Values estimated by a neural network (not first-principles results)

formula & symmetry & system & method & surface energy [J/m²] \\
\hline
(100) tetragonal Lu$_{4}$Hf$_{4}$Ga$_{3}$N$_{10}$ surface & P4/mmm, #123 & - & ML-r2SCAN+rVV10 & 1.52 \\
(201) trirutile-type NiSb$_{2}$O$_{6}$ surface & - & - & ML-r2SCAN+U & 1.58 \\
(111) orthorhombic InP surface & Cmcm, #63 & - & ML-r2SCAN+rVV10 & 0.57 \\
Ba2SnO4 & Fd-3m & (100) surface & ML-DFT (r2SCAN) & 0.58 \\